Crystal  Symmetry  System  Method  Result
ZrTa2Al2C2  R-3m  (0001) surface  ML-DFT (PBEsol)  WF 4.27 eV
film of rhombohedral YOF(0001) on tetragonal ThOTe(001)  -  -  ML-r2SCAN+rVV10 with HSE06 band edges  hole barrier from the film into the substrate -2.06 eV